Estimates, from a fitted model

# ML-estimated energy gap [eV]; ML-estimated Debye temperature θ_D [K]; ML-estimated enthalpy of formation ΔH_f [eV/atom]; ML-estimated highest phonon frequency [cm⁻¹]; ML-estimated bulk modulus [GPa]
MgSnSbP | 1.18 262 -0.31 344 53
P₂Se₈Sr₃ | 2.29 208 -1.2 458 34
GdRbS₄Si | 3.79 228 -1.7 543 28
NaSeO₃ | 4.74 313 -1.3 872 32
Cu₃VOS₃ | 1.30 299 -0.78 635 49
SiTe₂Cu₂Se | 1.01 235 -0.24 392 61
BiOBr₀.₈₆I₀.₁₄ | 2.19 162 -1.2 489 42
CaCu₂.₄Ag₀.₆Ti₄O₁₂ | 1.66 608 -2.6 760 210
Ga₃GdS₆ | 2.80 285 -1.3 402 56
K₂.₂₅Cs₀.₇₅Co₂Se₄ | 1.26 165 -0.9 288 21
Ba₂Cu₀.₈Mg₀.₂WO₆ | 2.51 355 -2.6 845 130
Ag₂CdSiS₄ | 2.72 230 -0.57 533 61
InSiAgSe₄ | 2.17 196 -0.53 420 37
LuB6FeO12 | 3.29 643 -2.7 1460 150
YZn₂AgSe₄ | 1.71 221 -1.1 237 53
Cr0.4S0.6O2 | 3.24 439 -1.7 1201 42
La₀.₉₈Pr₀.₀₂Zn₃P₃ | 0.37 347 -0.74 332 72
Cs₂ZnSe₂ (Ibam) | 3.50 140 -1.3 216 19
YPd₀.₉₈Cu₀.₀₂Bi | 0.10 231 -1.0 166 90
BaTiS₀.₃₃Se₂.₆₇ | 0.22 219 -1.7 334 51
Zn₂Ga₂S₅ | 3.15 306 -0.9 446 59
V₄Pd₃SeO₁₅ | 1.46 334 -1.7 948 54
SnHf0.9Ti0.1Se3 | 0.88 182 -1.0 248 31
GdRhO₃ | 1.74 414 -2.5 639 190